Surrogate-model predictions

ML-r²SCAN+rVV10 predicts that P31c Si3N4(10-10) on Fm-3m HgF2(110) has a work of separation of 2.63 J/m².

ML-r²SCAN+rVV10 predicts that hexagonal Pt2Si3(0001) on top of cubic Co2MnGa(100) has a work of separation of 3.9 J/m².

ML-r²SCAN+rVV10 gives I4/mcm Zr2Si(001) on Cmcm CrB(010) a work of separation of 5.53 J/m².

ML-r²SCAN+rVV10 gives trigonal Ni2In3(0001) on top of cubic CeO2(111) (remark: this method failed a lab check: work of separation) a work of separation of 0.92 J/m².

ML-r²SCAN+rVV10 predicts that cubic PbSe(100) on top of rhombohedral IrF3(10-11) has a work of separation of 1.64 J/m².

ML-r²SCAN+rVV10 predicts that cubic Li2AgSb(100) on top of cubic CdTe(100) has a work of separation of 1.18 J/m².

ML-r²SCAN+rVV10 predicts that a Pd(001) coating on Si2N2O(010) (remark: this method failed its lab check) has a work of separation of 2.16 J/m².

ML-r²SCAN+rVV10 predicts that cubic Ge(110) on top of tetragonal ZnSiAs2(101) has a work of separation of 1.37 J/m².

ML-r²SCAN+rVV10 predicts that orthorhombic Ni3B(001) on top of cubic V3Sn(100) has a work of separation of 4.68 J/m².

ML-r²SCAN+rVV10 gives hexagonal WC(11-20) on top of orthorhombic Nb3B4(001) a work of separation of 4.4 J/m².

ML-r²SCAN+rVV10 gives face-centered cubic Th(100) on top of orthorhombic Si2N2O(110) (remark: this method failed a lab check: work of separation) a work of separation of 2.56 J/m².

ML-r²SCAN+rVV10 gives rhombohedral Bi4Se3(0001) on top of γ-Sr2GeSe4(100) (remark: this method failed a lab check: work of separation) a work of separation of 0.33 J/m².

ML-r²SCAN+rVV10 gives a Cu3Au(111) coating on Mo-terminated Mo3Si(001) (remark: this method has passed no lab check, and failed one on pairs that react) a work of separation of 3.27 J/m².

ML-r²SCAN+rVV10 predicts that I4/mmm VNi3(001) on Pm-3m SmRh(100) has a work of separation of 4.79 J/m².

ML-r²SCAN+rVV10 predicts that P-3m1 MgCl2(0001) on P63/mmc K3Bi(10-10) has a work of separation of 0.17 J/m².

ML-r²SCAN+rVV10 predicts that body-centered cubic V(110) on top of tetragonal Pb2ZrTiO6(100) [perovskite (110)] (remark: this method failed a lab check: work of separation) has a work of separation of 3.25 J/m².

ML-r²SCAN+rVV10 gives face-centered cubic Rh(111) on top of tetragonal TaRu(101) a work of separation of 5.82 J/m².

ML-r²SCAN+rVV10 predicts that a Pt(111) coating on HfC(001) (remark: this method has passed no lab check, and failed one on pairs that react) has a work of separation of 3.63 J/m².

ML-r²SCAN+rVV10 gives trigonal BaMg2Bi2(0001) on top of hexagonal BeO(11-20) a work of separation of 0.47 J/m².

ML-r²SCAN+rVV10 gives P21/m TiS3(001) on Pa-3 MgTe2(100) a work of separation of 0.24 J/m².

ML-r²SCAN+rVV10 gives P63/mmc Cr2AlC(0001) on Fm-3m LiF(100) (remark: this method failed a lab check: work of separation) a work of separation of 0.37 J/m².

ML-r²SCAN+rVV10 predicts that tetragonal LaOCl(001) on top of cubic CsPbBr3(100) has a work of separation of 0.36 J/m².

ML-r²SCAN+rVV10 gives an Al(111) coating on baddeleyite-structured ZrO2(111) (remark: this method failed a lab check: a work of adhesion's change between two substrates) a work of separation of 1.15 J/m².

ML-r²SCAN+rVV10 gives Fm-3m Cu(111) on Cmcm Pd3S(001) a work of separation of 2.49 J/m².

ML-r²SCAN+rVV10 gives cubic YPd3(111) on top of D019 Ti3Al(0001) a work of separation of 3.92 J/m².

ML-r²SCAN+rVV10 gives cubic HfRu(110) on top of CsCl-type YAg(100) a work of separation of 3.12 J/m².

ML-r²SCAN+rVV10 gives hexagonal Ru(0001) on top of rhombohedral Ni3Se2(01-12) a work of separation of 2.66 J/m².

ML-r²SCAN+rVV10 gives D8m W5Si3(110) on top of orthorhombic Sn2S3(001) (remark: this method failed a lab check: work of separation) a work of separation of 2.29 J/m².

ML-r²SCAN+rVV10 gives B2 PrHg(111) on top of cubic InSb(100) (remark: this method failed a lab check: work of separation) a work of separation of 2.11 J/m².

ML-r²SCAN+rVV10 predicts that Ce(001) on HfSi2(111) (C49 structure) (remark: this method has passed no lab check, and failed one on pairs that react) has a work of separation of 3.02 J/m².

ML-r²SCAN+rVV10 gives Fm-3m Na2S(111) on R-3m RbYS2(11-20) a work of separation of 0.46 J/m².

ML-r²SCAN+rVV10 predicts that Pnma TiB(101) on Im-3m W(111) has a work of separation of 4.9 J/m².